Values estimated by a neural network for materials that may not exist

When orthorhombic BaSrMgAsN in No. 36 is calculated with ML-r2SCAN+rVV10 and r2SCAN, the size of hydrostatic d is 3.99 pC/N.

We ran ML-r2SCAN+rVV10 and r2SCAN on orthorhombic CuC6N2H4TeCl in No. 46 and found that its size of hydrostatic d is 7.09 pC/N.

When orthorhombic Mg4Te3Se in No. 25 is calculated with ML-r2SCAN+rVV10 and r2SCAN, the size of hydrostatic d is 0.11 pC/N.

When tetragonal B2NP in No. 115 is calculated with ML-r2SCAN meta-GGA, the size of hydrostatic d is 0.00 pC/N.

When monoclinic Ca4AmO(BO3)3 in No. 8 is calculated with ML-r2SCAN meta-GGA, the size of hydrostatic d is 3.87 pC/N.

We ran ML-r2SCAN meta-GGA on cubic ZnAsP in No. 198 and found that its size of hydrostatic d is 0.01 pC/N.

When Mg4Tl2AsPN8 in P1 is calculated with ML-r2SCAN meta-GGA, the size of hydrostatic d is 2.22 pC/N.

When cubic Na2SnO3(TeO3) in No. 198 is calculated with ML-r2SCAN meta-GGA, the size of hydrostatic d is 0.11 pC/N.

When tetragonal ZrAl3Ag3Se8 in No. 122 is calculated with ML-r2SCAN+rVV10 and r2SCAN, the size of hydrostatic d is 0.00 pC/N.

When tetragonal Ag4TiTe4 in No. 121 is calculated with ML-r2SCAN+rVV10 and r2SCAN, the size of hydrostatic d is 0.00 pC/N.

We ran ML-r2SCAN+rVV10 and r2SCAN on tetragonal N24H20BRb in No. 121 and found that its size of hydrostatic d is 0.00 pC/N.

When Ba3MoN4 in Pmn21 is calculated with ML-r2SCAN meta-GGA, the size of hydrostatic d is 9.74 pC/N.

When monoclinic Mg2InBSe2S2 in No. 5 is calculated with ML-r2SCAN meta-GGA, the size of hydrostatic d is 2.05 pC/N.

When tetragonal Ag2FeBSe4 in No. 82 is calculated with ML-r2SCAN meta-GGA, the size of hydrostatic d is 0.06 pC/N.

We ran ML-r2SCAN meta-GGA on triclinic Sr3TaTi6Ni4O22 in No. 1 and found that its size of hydrostatic d is 5.94 pC/N.

We ran ML-r2SCAN meta-GGA on Al2AsP in I-42d and found that its size of hydrostatic d is 0.00 pC/N.

When triclinic ZnB2SeO3 in No. 1 is calculated with ML-r2SCAN+rVV10 and r2SCAN, the size of hydrostatic d is 1.63 pC/N.

We ran ML-r2SCAN meta-GGA on orthorhombic Lu3BO6 in No. 36 and found that its size of hydrostatic d is 1.30 pC/N.

When hexagonal Ba3Nb6Ge4O26 in No. 189 is calculated with ML-r2SCAN meta-GGA, the size of hydrostatic d is 0.23 pC/N.

When cubic SiGaP in No. 198 is calculated with ML-r2SCAN meta-GGA, the size of hydrostatic d is 0.03 pC/N.

When YBi2LuO6 in R3 is calculated with ML-r2SCAN meta-GGA, the size of hydrostatic d is 36.28 pC/N.

When rhombohedral BaAl2As2O7 in No. 155 is calculated with ML-r2SCAN meta-GGA, the size of hydrostatic d is 0.00 pC/N.

When rhombohedral Mg2ZnMoO6 in No. 146 is calculated with ML-r2SCAN meta-GGA, the size of hydrostatic d is 13.88 pC/N.

We ran ML-r2SCAN meta-GGA on triclinic GaPOS3 in No. 1 and found that its size of hydrostatic d is 2.56 pC/N.